Estimates for ideal, clean interfaces

Crystal	Method	Remark	Ideal work of separation [J m⁻²]
film of Rh (100) [Fm-3m] on Cu3Ge (001) [Pmmn]	ML-predicted r2SCAN+rVV10	-	4.11
film of PtSb (10-10) [P6_3/mmc] on W2B (001) [I4/mcm]	ML-predicted r2SCAN+rVV10	-	3.37
film of Pt3Si (10-1) [C2/m] on Zr (0001) [P6_3/mmc]	ML-predicted r2SCAN+rVV10	-	4.97
CuZn(110) on Na2O(110) (antifluorite structure)	ML-predicted r2SCAN+rVV10	this method failed a lab check: a work of adhesion's change between two substrates	1.38